{"formula": "TlY3O6", "sg": "R-3", "case": "Y migration by the vacancy mechanism, charge: 2, path: the easiest", "xc": "ML-r2SCAN on a learned potential's paths", "migration energy [eV]": 2.22}
{"formula": "CaScPd₆", "sg": "P4/mmm", "case": "(110) surface plane", "xc": "ML-r2SCAN", "surface energy per unit area [J m⁻²]": 1.44}
{"formula": "non-crystalline AlHfZrOx (Al:Hf:Zr = 62:22:16)", "xc": "ML-r2SCAN with HSE06's shift", "remark": "a learned potential made the glass; this method failed a lab check", "predicted Tauc gap energy ET [eV]": 5.59}
{"formula": "Cl in Ag at 450 K", "xc": "ML-r2SCAN", "free energy change per solute atom on segregation from the bulk to grain boundaries [eV]": -0.53}
{"formula": "P-3m1 HfSe2(0001) on P-62m SrP(10-10)", "xc": "ML-r2SCAN+rVV10 with HSE06 band edges", "ΔEv (HfSe₂ relative to SrP) [eV]": -0.48}
{"formula": "Y₁₀Al₅Cu₉Pt", "sg": "C2/m", "case": "(001) surface plane", "xc": "ML-r2SCAN", "surface energy per unit area [J m⁻²]": 1.24}
{"formula": "Al₄GaP₃", "sg": "P4̄m2", "case": "(114) surface plane", "xc": "ML-PBEsol", "electron work function [eV]": 4.54}
{"formula": "ordered Ba₀.₁₂₅Ca₀.₈₇₅SO₃", "sg": "P1̄", "case": "(102̄) surface plane, from the bulk band edges", "xc": "ML-HSE06", "ionisation energy [eV]": 6.63}
{"formula": "LaC2 on BAs(001)", "xc": "ML-r2SCAN", "specific interface energy γi [J m⁻²]": -0.28}
{"formula": "Ti3TaZn2", "sg": "Pmmm", "case": "(211) surface", "xc": "ML-r2SCAN", "surface energy per unit area [J m⁻²]": 2.10}
{"formula": "Sc₅Hf₄Mg", "sg": "P4/mmm", "xc": "ML-r2SCAN", "shear modulus [GPa]": 39.0}
{"formula": "Ag₂CaSiS₄", "sg": "I4̄2m", "xc": "ML-r2SCAN and HSE06", "total (electronic + ionic) dielectric constant": 9.9}
{"formula": "β-Ga₂O₃ (2̄01)–hafnium disilicide interface", "xc": "ML-r2SCAN", "specific interface energy γi [J m⁻²]": -2.35}
{"formula": "Y2HfNbGaO9", "sg": "I-4", "xc": "ML-r2SCAN", "predicted electronic band gap [eV]": 3.79}
{"formula": "a-Co–Ni–Zr (73 at.% Co, 20 at.% Ni and 7 at.% Zr)", "xc": "ML-r2SCAN", "remark": "a learned potential made the glass", "mass density (ρ) [g/cm3]": 8.73}
{"formula": "W₂CoRh", "sg": "Pm", "xc": "ML-r2SCAN", "formation enthalpy [eV per atom]": 0.01}